Formula; Space group; Method; Remark; Highest-frequency Γ mode without LO–TO splitting [1/cm]
Ca3Al4Si6Ni3O24; Ia-3d; ML-r²SCAN; without LO-TO splitting; 1030